Surrogate-model predictions

Q: What does surrogate r²SCAN+rVV10 give for SrNbO3(010) on a Co2MnAl(100) substrate?
A: The separation work is 3.6 J/m2.

Task: estimate the surrogate r²SCAN+rVV10 result for aluminum(111) on rhodium silicide (110) (FeSi structure) (remark: this method has passed no lab check, and failed one on pairs that react).
Answer: ideal work of separation (W_sep) 2.3 J/m2

Q: What does surrogate r²SCAN+rVV10 give for P63/mmc Zr(0001) on I4/mmm Pt2Si(100)?
A: The separation work is 4.3 J/m2.

Q: What does surrogate r²SCAN+rVV10 give for silver(001) on Sr-ended strontium zirconate (010) (orthorhombic perovskite structure) (remark: this method failed a lab check: a work of adhesion's change between two substrates)?
A: The ideal work of separation (W_sep) is 0.8 J/m2.

Q: What does surrogate r²SCAN+rVV10 give for hafnium(10-10) on a diyttrium carbide (10-14) substrate?
A: The separation work is 2.3 J/m2.

Task: estimate the surrogate r²SCAN+rVV10 result for zirconium digermanide (010) on a zinc metatitanate (0001) substrate (remark: this method failed a lab check: work of separation).
Answer: separation work 1.4 J/m2

Task: estimate the surrogate r²SCAN+rVV10 result for diiridium phosphide (111) on a dimolybdenum carbide (111) substrate.
Answer: separation work 4.2 J/m2

Task: estimate the surrogate r²SCAN+rVV10 result for platinum(111) on ruthenium dioxide (101) (rutile structure) (remark: this method has passed no lab check, and failed one on pairs that react).
Answer: ideal work of separation (W_sep) 1.9 J/m2

Task: estimate the surrogate r²SCAN+rVV10 result for scandium niobate (010) on an indium oxide (110) substrate.
Answer: separation work 1.3 J/m2

Task: estimate the surrogate r²SCAN+rVV10 result for Y(0001) on LaPO4(010) (monazite structure) (remark: this method failed a lab check: a work of adhesion's change between two substrates).
Answer: ideal work of separation (W_sep) 1 J/m2

Task: estimate the surrogate r²SCAN+rVV10 result for PdCu3(100) on a hafnium disilicide (001) substrate.
Answer: separation work 3.4 J/m2

Task: estimate the surrogate r²SCAN+rVV10 result for AuSn4(010) on a lanthanum oxychloride (001) substrate (remark: this method failed a lab check: work of separation).
Answer: separation work 0.3 J/m2

Task: estimate the surrogate r²SCAN+rVV10 result for lithium sulfide (111) on a cubic boron nitride (110) substrate.
Answer: separation work 0.8 J/m2

Task: estimate the surrogate r²SCAN+rVV10 result for calcium(111) on a LiPd(10-10) substrate.
Answer: separation work 2.6 J/m2

Q: What does surrogate r²SCAN+rVV10 give for tantalum digermanide (10-10) on a tetragonal molybdenum dioxide (001) substrate?
A: The separation work is 2.3 J/m2.

Q: What does surrogate r²SCAN+rVV10 give for LaOS(110) on a zinc fluoride (101) substrate?
A: The separation work is 0.8 J/m2.